Rough figures, taken from calculations and perturbed at random.

If approximate PBE0 is used for substitutional tantalum on the hafnium site complexed with substitutional nitrogen on the oxygen site (Ta_Hf–N_O) in ordered Hf₀.₅Zr₀.₅O₂ (No. 7, modeled as an ordered alloy) (remark: some electrons of N_O–Ta_Hf(-4) may be the host's own; some electrons of Ta_Hf(-3) may be the host's own), the resulting pairing energy for N_O′ + Ta_Hf′′′ → (N_O–Ta_Hf)′′′′ (energy released on pairing) is about 0.1 eV.
The approximate HSE06 number for the metastable (−1/−2) level relative to the valence band maximum of a zirconium vacancy complexed with substitutional niobium on the zirconium site (V_Zr–Nb_Zr) in baddeleyite (ZrO₂) is 2.12 eV.
For the E_a for diffusion for diffusion of the Ru_Co-V_Co complex in Co (No. 194, hcp), the approximate r2SCAN value is about 2.70 eV.
Property: Gibbs energy of GB segregation; system: the Ag(Cd) alloy at 550 K; approximate r2SCAN value: about -0.1 eV.
This section concerns Sbᵢ migration in Si (No. 227, diamond-cubic, q=+1) (remark: In r2SCAN a form with the displaced host atom further from the guest, or the host further rearranged, lies up to 0.3 eV below the lowest compact form), whose migration energy (E_m) for three-dimensional transport in approximate r2SCAN is 1.3 eV.
Question: For Cu as an interstitial at the interface of Si0.75Ge0.25 on Si(110) (0.6×10¹⁴ per cm²) (remark: the alloy is an ordered stand-in), what is the E(solute at interface) − E(solute in bulk Si₀.₇₅Ge₀.₂₅) in approximate r2SCAN? Answer: -0.1 eV.
The table lists the approximate HSE06 migration energy (E_m) for three-dimensional transport for vanadium migration by the interstitial mechanism in SiC (F-43m, 3C, charge 0, unpaired electrons: 5) (remark: In r2SCAN, at the highest saddle, a mostly filled level lies 0.13 eV above the host's conduction edge, so with that method's gap the defect may not hold this charge there; If the spin changes on the way, to 3 unpaired electrons, the barrier in r2SCAN could be as low as 2.88 eV; If the spin changes on the way, to 3 unpaired electrons, the barrier in HSE06 could be as low as 2.90 eV; If the spin changes on the way, to 1 unpaired electrons, the barrier in r2SCAN in the smaller cell could be as low as 3.09 eV) as 3.40 eV.
Approximate HSE06 puts the [0 0 1] migration barrier for interstitial vanadium diffusion in HfO₂ (No. 29, polar orthorhombic, q=+5) at about 2.39 eV.
